A fitted model's guesses for known or invented materials (not simulated directly).

ML-r²SCAN gives monoclinic Sc$_{3}$Cr$_{2}$Mn$_{7}$ (No. 5) a bulk modulus of 64 GPa. ML-r²SCAN+rVV10 predicts that Co (0001) deposited on α-MoB-type WB (110) (remark: this method failed a lab check) has a contact angle (CA) of 50 degrees. ML-r²SCAN+rVV10 predicts that tetragonal OMgBi$_{2}$ (No. 129) has an ε$_{2}$ at 0.5 eV excluding the intraband (Drude) term of 16.1. ML-r²SCAN with HSE06 band edges predicts that the point defect Mg$_{\mathrm{Si}}$ in rhombohedral MgSiO$_{3}$ (No. 148) (growth conditions giving the lowest defect formation energy) (remark: further charges may be stable) has a formation energy (charge 0, Fermi level at VBM) of 4.09 eV. ML-HSE06 gives rhombohedral CsBe$_{2}$(BS$_{3}$)F$_{2}$ (No. 155) a refractive index anisotropy (Δn) of 0.259. ML-r²SCAN+U gives tetragonal BaMnF$_{4}$ (No. 88) an energy gain of the FM state over the most stable alternative spin configuration of -1 meV per magnetic atom. ML-r²SCAN with HSE06 band edges gives the point defect Cl$_{\mathrm{O}}$ in monoclinic Zn$_{2}$P$_{2}$O$_{7}$ (No. 12) (growth conditions giving the lowest defect formation energy) (remark: further charges may be stable) a formation energy (charge +1, Fermi level at VBM) of -1.12 eV. ML-r²SCAN+rVV10 gives CuZn (110) deposited on delafossite-type PtCoO$_{2}$ (01$\bar{1}$2) (remark: this method failed a lab check) a W$_{adh}$ (upper limit 2 × metal surface energy) of 2.14 J/m². ML-r²SCAN+rVV10 predicts that trigonal SiPF (No. 156) has a θ$_{Debye}$ of 384 K. ML-r²SCAN+U predicts that CoTi2O2(IO4)2 (P21/c) (at 300 K) has a median group velocity of heat-carrying phonons of 2.60 km/s. ML-r²SCAN shifted to the HSE06 gap gives monoclinic Y$_{3}$(O$_{2}$)(AsO$_{4}$)$_{3}$ (No. 5) an Abbe number (ν$_{d}$) of 50.1. ML-r²SCAN+SOC predicts that tetragonal KAtCl$_{4}$ (No. 140) has a spin-splitting strength α in the conduction band of 0.0000 eV Å.